ML estimates for known or invented materials (not calculations).

Calculations on orthorhombic Gd3 La5 O12 (100) (Pbcm) (from the bulk band edges) with ML-r2SCAN yield an ionization energy of 4.6 eV.